Ho2Sc3S6 (C2/m) | ML-r²SCAN (remark: 4f levels left out) | predicted band-gap energy: 0.00 eV
NbCo$_{2}$Zn intermetallic (P4/mmm, tetragonal) | ML-r²SCAN | predicted band-gap energy: 0.00 eV
C$_{5}$H$_{5}$F$_{5}$ (P2$_{1}$/c, monoclinic) | ML-r2SCAN+rVV10 | predicted band-gap energy: 6.42 eV
Ta$_{3}$Al$_{2}$Ir intermetallic (P$\bar{4}$m2, tetragonal) | ML-r²SCAN | predicted band-gap energy: 0.00 eV